compound & symmetry & system & functional & remark & E$_{form}$ (E$_{F}$ at midgap) [eV] \\
\hline
GaAlP2 & P-4m2 & Al vacancy, in the growth that favours it most & ML-r²SCAN with HSE06 band edges & further charges may be stable & 3.43 \\
LaTa$_{2}$NbN$_{6}$ & #8 & H$_{\mathrm{i}}$ center, in the growth that favours it most & ML-r²SCAN with HSE06 band edges & further charges may be stable & 0.00 \\
ZnSe (zinc monoselenide) & #186 & Cl$_{\mathrm{Se}}$ center, in the growth that favours it most & ML-r²SCAN+rVV10 with HSE06 band edges & further charges may be stable & 0.26 \\
Li2Ti3Mn6Te11 & Pmm2 & Al on Ti's site, in the growth that favours it most & ML-r²SCAN+rVV10 with HSE06 band edges & further charges may be stable & 0.72 \\